Output of a DFT surrogate for possibly hypothetical materials:

1. TlDySe2 (R-3m): ML-r2SCAN+rVV10 highest phonon frequency 198 cm-1